Approximate values: calculated results with some random noise added.

The approximate r2SCAN prediction for the relative energy (Si site in the 3rd Si atomic layer vs. main interface site) of Ga in place of Ge or Si at the interface of Si0.5Ge0.5 on Si(111) (1.95×10¹⁴ per cm²) (remark: the alloy is an ordered stand-in) is about 0.24 eV.
Within the approximate r²SCAN with HSE06 band edges approximation, the p-type barrier height for a titanium/zinc telluride (110) Schottky junction (remark: this method failed a lab check: a barrier's change between two contacts on one III–V crystal; this method failed a lab check: a barrier's change between two nitrides or other such compounds on Si or Ge) takes the value about 1.05 eV.
Next is a bilayer with WSSe on top of tellurium dioxide (remark: this method failed a lab check: barrier for holes), where approximate r²SCAN+rVV10 with HSE06 band edges puts the barrier height for holes going from TeO2 to WSSe at -1.36 eV.
Next is a defect pair of substitutional Ge and substitutional N (Ge_Si–N_Si) in diamond cubic Si (Fd-3m), where approximate HSE06 puts the trap level Et − Ev (0/-1) at 1.28 eV.
For substitutional Ga on Si site 1 (4 Ti and 3 Si neighbors) in the film of the amorphous Ti0.50Si0.50/Si contact (sample 3), the segregation energy with respect to a bulk site at the approximate r²SCAN (Ansatz, on VASP's structure) level of theory is -0.63 eV.
In the approximate HSE06 description of N on O's site next to a vacancy of O in bixbyite In2O3 (Ia-3) (remark: the host may rearrange around N_O–v_O(+6); N_O–v_O(+6) may not be converged; the host may rearrange around N_O–v_O(+4)), the trap level Et − Ev (+6/+4) is 0.4 eV.
This section concerns KTa0.25Nb0.75O3/AgTaO3 on KTa0.25Nb0.75O3(001) (remark: this method failed a lab check: barrier for electrons), whose barrier height for electrons going from KTa0.25Nb0.75O3 to AgTaO3 in approximate dielectric-dependent hybrid + spin-orbit coupling is about 0.69 eV.
The approximate HSE06 result for the Eb for neutral defects (positive = bound) of S on O's site next to interstitial Li in monoclinic HfO2 (P21/c) (remark: some electrons of S_O–Li_i(0) may be the host's own; a level of S_O–Li_i may be missing) is about -0.05 eV.
Based on approximate HSE06, the three-dimensional migration energy for migration of the Mo interstitial in bixbyite In2O3 (Ia-3, 3+ charge state, unpaired electrons: 3) (remark: At the lowest form or the saddle a carrier is only weakly bound, and spreads over much of the supercell) is estimated at 2.04 eV.
The approximate HSE06 result for the Eb for neutral defects (positive = bound) of a defect pair of La substituting for Al and La substituting for Al (La_Al–La_Al) in alpha-Al2O3 (R-3c) is about 0.49 eV.
